Surrogate-model predictions

formula; space group; system; theory; result
monoclinic Ga₂O₃; -; vanadium in an interstitial position adjacent to P replacing Ga; estimated HSE06; binding energy Eb (positive means attraction) for (P_Ga-vanadiumᵢ)• formed from P_Ga× + vanadiumᵢ• 1.05 eV
rhombohedral LaAlO3; R-3c; Cu on Al's site next to W on Al's site; ML-HSE06; binding energy Eb (positive means attraction) for neutral pair from neutral constituents 4.78 eV
tetragonal SnO; -; Li–Y defect pair (Liᵢ–Y_Sn); estimated HSE06; binding energy Eb (positive means attraction) for (Y_Sn-Liᵢ)× formed from Y_Sn• + Liᵢ• + 2 e⁻ -0.26 eV
monoclinic ZrO₂; -; Ti–Sn defect pair (Ti_Zr–Sn_Zr); surrogate HSE06; binding energy Eb (positive means attraction) for (Sn_Zr-Ti_Zr)• formed from Sn_Zr× + Ti_Zr• 0.17 eV
B1 MgO; -; B–As defect pair (B_Mg–As_O); ML-HSE06; binding energy Eb (positive means attraction) for (As_O-B_Mg)× formed from As_O′ + B_Mg• 2.76 eV
ceria (CeO₂); Fm3̄m; vanadium in an interstitial position adjacent to Sn replacing Ce; ML-predicted HSE06; binding energy Eb (positive means attraction) for (Sn_Ce-vanadiumᵢ)••• formed from Sn_Ce× + vanadiumᵢ••• 0.76 eV
cubic BAs; F4̄3m; Li–Al defect pair (Liᵢ–Al_B); ML-estimated HSE06; binding energy Eb (positive means attraction) for neutral pair from neutral constituents 0.15 eV
c-BN; -; Fe–C defect pair (Feᵢ–C_N); ML-predicted HSE06; binding energy Eb (positive means attraction) for (C_N-Feᵢ)′ formed from C_N′ + Feᵢ× 0.46 eV
beta-Si₃N₄; -; Zr–La defect pair (Zr_Si–La_Si); surrogate HSE06; binding energy Eb (positive means attraction) for (La_Si-Zr_Si)′ formed from La_Si′ + Zr_Si× 0.2 eV
diamond-cubic Ge; Fd-3m; Zn on Ge's site next to a vacancy of Ge; surrogate HSE06; binding energy Eb (positive means attraction) for (Zn_Ge-Vac_Ge)× formed from Zn_Ge′′ + Vac_Ge× + 2 h⁺ 1.34 eV
zinc-blende GaAs; F-43m; Zn on Ga's site next to interstitial Ni; estimated HSE06; binding energy Eb (positive means attraction) for neutral pair from neutral constituents 0.74 eV
4H-SiC; P63mc; Cl on C's site next to O on C's site; estimated HSE06; binding energy Eb (positive means attraction) for neutral pair from neutral constituents 1.25 eV
tungstenite (WS₂); P6₃/mmc; vacancy–Ti defect pair (Vac_W–Ti_W); ML-HSE06; binding energy Eb (positive means attraction) for (Ti_W-Vac_W)× formed from Ti_W× + Vac_W× 0.81 eV
rutile GeO₂; -; La–As defect pair (La_Ge–As_Ge); ML-HSE06; binding energy Eb (positive means attraction) for neutral pair from neutral constituents 3.62 eV
A-type La₂O₃; -; Zr–Be defect pair (Zr_La–Be_La); estimated HSE06; binding energy Eb (positive means attraction) for EF at the CBM 0.18 eV
diamond cubic Si; Fd-3m; interstitial C next to interstitial Cl; ML-predicted HSE06; binding energy Eb (positive means attraction) for EF at midgap 1.71 eV
zinc-blende AlAs; F-43m; F on As's site next to interstitial Fe; ML-predicted HSE06; binding energy Eb (positive means attraction) for (F_As-Feᵢ)• formed from F_As× + Feᵢ• 0.89 eV
zinc-blende SiGe; F4̄3m; S–C defect pair (S_Ge–C_Ge), alloy with ordered site occupancy; surrogate HSE06; binding energy Eb (positive means attraction) for (C_Ge-S_Ge)• formed from C_Ge× + S_Ge• 0.2 eV
rutile TiO₂; -; titanium divacancy (Vac_Ti–Vac_Ti); ML-predicted HSE06; binding energy Eb (positive means attraction) for (Vac_Ti-Vac_Ti)′′′′ formed from Vac_Ti′′′′ + Vac_Ti× 0.48 eV
wurtzite AlN; P6₃mc; N–Mn defect pair (Nᵢ–Mnᵢ); ML-predicted HSE06; binding energy Eb (positive means attraction) for (Mnᵢ-Nᵢ)′′ formed from Mnᵢ′ + Nᵢ′ 1.87 eV
wurtzite ZnO; -; Sb–Ag defect pair (Sb_Zn–Ag_Zn); surrogate HSE06; binding energy Eb (positive means attraction) for neutral pair from neutral constituents 2.07 eV
zinc-blende ZnS; F4̄3m; Y–Ni defect pair (Y_Zn–Ni_Zn); surrogate HSE06; binding energy Eb (positive means attraction) for EF at the VBM 0 eV
molybdenite (MoS₂); P6₃/mmc; Se–B defect pair (Se_S–B_Mo); ML-estimated HSE06; binding energy Eb (positive means attraction) for (B_Mo-Se_S)′′ formed from B_Mo′′ + Se_S× 0.15 eV
cubic In₂O₃; -; Ti–N defect pair (Ti_In–N_O); ML-estimated HSE06; binding energy Eb (positive means attraction) for (N_O-Ti_In)•••• formed from N_O••• + Ti_In• -0.53 eV
monoclinic InGaZnO₄; P2/m; Fe–Ge defect pair (Feᵢ–Ge_Ga), alloy with ordered site occupancy; ML-predicted HSE06; binding energy Eb (positive means attraction) for (Ge_Ga-Feᵢ)•••• formed from Ge_Ga• + Feᵢ••• -1.23 eV
α-quartz SiO₂; P3₂21; K–Sn defect pair (Kᵢ–Sn_Si); estimated HSE06; binding energy Eb (positive means attraction) for (Sn_Si-Kᵢ)′ formed from Sn_Si× + Kᵢ′ 3.42 eV
rutile SnO2; P42/mnm; Ba on Sn's site next to interstitial Cu; ML-estimated HSE06; binding energy Eb (positive means attraction) for (Ba_Sn-Cuᵢ)× formed from Ba_Sn′′ + Cuᵢ•• 2.12 eV
baddeleyite-type HfO₂; -; Zr–Cu defect pair (Zr_Hf–Cu_Hf); ML-HSE06; binding energy Eb (positive means attraction) for EF at midgap 0.1 eV
alpha-Al₂O₃; -; C–vacancy defect pair (Cᵢ–Vac_O); ML-predicted HSE06; binding energy Eb (positive means attraction) for (Vac_O-Cᵢ)′ formed from Vac_O× + Cᵢ′ 2.43 eV
cubic diamond (C); -; Cu–vacancy defect pair (Cuᵢ–Vac_C); surrogate HSE06; binding energy Eb (positive means attraction) for (Vac_C-Cuᵢ)′ formed from Vac_C′ + Cuᵢ× 6.83 eV
monoclinic HfZrO₄; Pc; Ti–Al defect pair (Ti_Zr–Al_Hf), alloy with ordered site occupancy; ML-predicted HSE06; binding energy Eb (positive means attraction) for EF at the CBM -0.14 eV
bixbyite Sc₂O₃; -; Ti–Mn defect pair (Ti_Sc–Mn_Sc); estimated HSE06; binding energy Eb (positive means attraction) for (Mn_Sc-Ti_Sc)′′′ formed from Mn_Sc′′ + Ti_Sc′ -0.15 eV